Estimated by a model fitted to DFT

Q: What does ML-r2SCAN give for the +2 state of vacancy-assisted I on Si sites (with V_Si) in SiC (F-43m) (3C)?
A: The migration barrier is 6.01 eV.

Q: What does ML-HSE06 give for the nearest-neighbour configuration of a single W atom replacing Hf and a single Ta atom replacing Hf in HfO2 (Pca21) (remark: shallow levels aren't counted)?
A: The -3/-4 level, VBM-referenced is 5.45 eV.

Task: estimate the ML-HSE06 result for a complex of a Fe atom occupying an Al site and Zr replacing an Al atom in α-Al2O3 (remark: shallow levels aren't counted).
Answer: +1/0 level relative to the VBM 3.43 eV